A machine-learned model estimated all of the following values to approximate the stated functional; they are not calculations or measurements. Some random noise has been added.

Note on Ag on Si's site next to Fe on Si's site in HfSiO4 (I41/amd): binding energy (positive if they attract) (between neutral defects) with estimated HSE06 is 0.83 eV.
The table lists the estimated HSE06 binding energy E$_{b}$ (energy released on pairing) for neutral defects for the Cr$_\text{Cu}$–Cu$_\text{i}$ complex in cuprite (Cu$_{2}$O) as 0.80 eV.
In the estimated HSE06 description of interstitial H next to interstitial Pt in BN (F-43m), the binding energy for neutral pair from neutral constituents (isolated defects minus complex) is 3.2 eV.
Our estimated HSE06 estimate of the binding energy (drop in energy from two distant neutral defects to one neutral pair) for substitutional H on the Se site as a nearest neighbour of an added Ag atom on top of the layer in ML WSe2 is about 2.0 eV.
Evaluating the binding energy (neutral defects, positive if bound) for Sb on As's site next to Zn on Al's site in zinc-blende AlAs (F-43m) with estimated HSE06 gives 0.55 eV.
Estimated HSE06 predicts the binding energy (positive if they attract) (between neutral defects) for a N dopant on a Te site next to a Sc dopant on a Cd site in zincblende CdTe (F-43m, no. 216) to be 2.37 eV.
Within the estimated HSE06 approximation, the E_bind for neutral defects (positive if bound) for a nearest-neighbor Zn_Al–Mn_i pair in corundum (Al2O3) takes the value 6.6 eV.
